Properties predicted by machine learning for real and hypothetical materials

| Crystal | Symmetry | System | Theory | Remark | Result |
|---|---|---|---|---|---|
| HfCoAl2 | P4/mmm | - | ML-DFT (PBEsol) | - | predicted bandgap energy 0.00 eV |
| Y4SiCBi | Cmcm, orthorhombic | neutral V_Y, under yttrium-rich conditions | ML-r2SCAN meta-GGA | - | E_f 1.23 eV |
| (1 0 0) Nb6Ge2O surface | P4/mnc, tetragonal | - | ML-r2SCAN meta-GGA | - | electron work function 3.79 eV |
| LaY2SnIn | I4mm, tetragonal | - | ML-r2SCAN meta-GGA | - | predicted bandgap energy 0.00 eV |
| P-6m2 NbN(10-10) on P2/c ScTaO4(110) | - | - | ML-r2SCAN+rVV10 | this method failed a lab check | work of separation 1.19 J m⁻² |
| Y2ZnP2 | Immm, orthorhombic | - | ML-r2SCAN meta-GGA | - | formation energy -1.30 eV per atom |
| Nd5Mo2O12 | C2, monoclinic | - | ML-r2SCAN+U | - | effective hole mass 11.4 m₀ |
| CoSi2 on GaAs(001) | - | - | ML-r2SCAN meta-GGA | - | energy per unit interface area 1.63 J m⁻² |